Compound & Symmetry & Case & Method & Ionization potential [eV] \\
\hline
monoclinic GdZrO4 & P2_1/c, no. 14 & (010) slab & ML-r²SCAN & 5.82 \\
Be$_{3}$ScSi$_{6}$Ge$_{4}$As$_{5}$ & I4/m & (100) surface plane & ML-r²SCAN & 4.70 \\
GaV$_{2}$ScO$_{8}$ & Immm & (010) surface plane & ML-r²SCAN & 8.20 \\
PbSb$_{4}$Te$_{7}$ & P$\bar{3}$m1 & (10$\bar{1}$0) surface plane & ML-r²SCAN & 4.87 \\